Estimated by a model fitted to DFT

{"formula": "Ti2C(100)/Hf3Te2(001) interface", "xc": "estimated r2SCAN+rVV10", "work of separation [J/m²]": 1.1}
{"formula": "CuAl(001)/SrAg5(0001) interface", "xc": "estimated r2SCAN+rVV10", "work of separation [J/m²]": 2.2}
{"formula": "Ta(110)/Zr5Al3C(10-10) interface", "xc": "estimated r2SCAN+rVV10", "work of separation [J/m²]": 4.2}
{"formula": "Cmcm Y3Ge4(001) on P-43m Cu3NbS4(110)", "xc": "estimated r2SCAN+rVV10", "remark": "this method failed a lab check: work of separation", "work of separation [J/m²]": 1.5}
{"formula": "InSiTe3(0001)/cubic HfO2(111) interface", "xc": "estimated r2SCAN+rVV10", "work of separation [J/m²]": 0.3}
{"formula": "Na(110)/Pr2O2Te(101) interface", "xc": "estimated r2SCAN+rVV10", "remark": "this method failed a lab check: work of separation", "work of separation [J/m²]": 0.6}
{"formula": "Cs2O(0001)/Mg2Sn(111) interface", "xc": "estimated r2SCAN+rVV10", "work of separation [J/m²]": 0.2}
{"formula": "HfC(100)/TiGa3(112) interface", "xc": "estimated r2SCAN+rVV10", "work of separation [J/m²]": 2.1}
{"formula": "Rh(100)/Nb5Si3(110) interface", "xc": "estimated r2SCAN+rVV10", "work of separation [J/m²]": 5.3}
{"formula": "YPt2(111)/CoSn2(100) interface", "xc": "estimated r2SCAN+rVV10", "work of separation [J/m²]": 2.5}
{"formula": "Ir3Si4(100)/V3B2(100) interface", "xc": "estimated r2SCAN+rVV10", "work of separation [J/m²]": 4.4}
{"formula": "ThN(100)/LaMg3(110) interface", "xc": "estimated r2SCAN+rVV10", "work of separation [J/m²]": 1.5}